ML estimates (not simulated directly)

ML-r²SCAN+rVV10 gives triclinic Cl2 H18 I14 N2 Pd1 (P-1) a predicted band gap of 0.75 eV. ML-DFT (r2SCAN) gives monoclinic As1 Ru2 Sb1 (P21) a predicted band gap of 0.00 eV. ML-r²SCANh gives orthorhombic Hf11 O32 Te1 Zr4 (Fmmm) a predicted band gap of 3.46 eV. ML-DFT (r2SCAN) gives tetragonal Cl1 F4 K1 Rb2 Se1 Zr1 (P4mm) a predicted band gap of 4.15 eV. ML-DFT-PBEsol gives monoclinic C1 S4 Th1 (P21/c) a predicted band gap of 1.82 eV. ML-DFT (r2SCAN) predicts that tetragonal Al4 Cu1 Pd2 (P4/mmm) has a predicted band gap of 0.00 eV. ML-DFT (r2SCAN) predicts that Sr20Ga6Hg9Sb5 (P4/nmm) has a predicted band gap of 0.00 eV. ML-DFT (r2SCAN) gives triclinic H12C2S3N4O3 (P-1) a predicted band gap of 3.53 eV.